Machine-learning estimates, not calculations

compound & method & remark & work of separation [J/m²] \\
\hline
zinc-blende ZnTe(110)/tetragonal Cu$_2$ZnSiTe$_4$(110) & ML-predicted r2SCAN+rVV10 & - & 0.6 \\
R-3m CuInO2(01-12) on P42/mnm ZnF2(110) & ML-predicted r2SCAN+rVV10 & - & 0.7 \\
cubic TaN(100)/tetragonal Zr$_5$Te$_4$(110) & ML-predicted r2SCAN+rVV10 & - & 1.3 \\
Be(0001) coating on ReO$_3$(110) (rhenium trioxide structure) & ML-predicted r2SCAN+rVV10 & this method has passed no lab check, and failed one on pairs that react & 2 \\
cubic NbRuSb(100)/cubic GaSb(100) & ML-predicted r2SCAN+rVV10 & - & 2.1 \\
Ti(0001) coating on KBr(001) (rock salt structure) & ML-predicted r2SCAN+rVV10 & this method failed a lab check: a work of adhesion's change between two substrates & 0.6 \\
hexagonal BN(0001)/triclinic CaGe$_2$O$_5$(100) & ML-predicted r2SCAN+rVV10 & - & 0.3 \\
Fm-3m Ac(110) on Fd-3m ZnAl2S4(110) & ML-predicted r2SCAN+rVV10 & this method failed a lab check: work of separation & 1.8 \\
orthorhombic RuB$_2$(100)/hexagonal Nb$_2$AlC(0001) & ML-predicted r2SCAN+rVV10 & - & 5.1 \\
orthorhombic AlGaN$_2$(100) [wurtzite (11-20)]/orthorhombic Ge$_2$ON$_2$(110) & ML-predicted r2SCAN+rVV10 & - & 3.3 \\
Pbam Ru5Si3(100) on Pm-3m HoRh(111) & ML-predicted r2SCAN+rVV10 & - & 4.1 \\
orthorhombic PtGe$_2$(010)/cubic Ge(110) & ML-predicted r2SCAN+rVV10 & this method failed a lab check: work of separation & 2.1 \\
Cmcm ScGe2(010) on Fm-3m YB12(111) & ML-predicted r2SCAN+rVV10 & - & 3.6 \\
P63/mmc Er(0001) on Pm-3m TiIr3(111) & ML-predicted r2SCAN+rVV10 & - & 4.4 \\
tetragonal MoO$_2$(100)/perovskite LaRhO$_3$(110) & ML-predicted r2SCAN+rVV10 & this method failed a lab check: work of separation & 1.3 \\
P6/mmm SrAg5(0001) on Fd-3m LaNi2(111) & ML-predicted r2SCAN+rVV10 & - & 1.9 \\
hexagonal NbB$_2$(10$\bar{1}$1)/orthorhombic LaInO$_3$(001) & ML-predicted r2SCAN+rVV10 & this method failed a lab check: work of separation & 2.1 \\
cubic LuNiSb(110)/cubic MgRh$_2$O$_4$(100) & ML-predicted r2SCAN+rVV10 & - & 3.6 \\
P4/mmm FeNi(001) on Pm-3m CoGa(110) & ML-predicted r2SCAN+rVV10 & - & 4.1 \\
trigonal SrZn$_2$P$_2$(0001)/orthorhombic BaH$_2$(001) & ML-predicted r2SCAN+rVV10 & - & 1.4 \\
P6/mmm AlB2(0001) on P2/c ScTaO4(110) & ML-predicted r2SCAN+rVV10 & this method failed a lab check: work of separation & 1 \\
L12 ThRh$_3$(100)/AlB2-type ThNi$_2$(0001) & ML-predicted r2SCAN+rVV10 & - & 4.6 \\
orthorhombic Co$_2$Si(001)/CsCl-type NdHg(100) & ML-predicted r2SCAN+rVV10 & - & 3.3 \\
monoclinic ZrTe$_3$(001)/cubic YH$_2$(111) & ML-predicted r2SCAN+rVV10 & - & 1.2 \\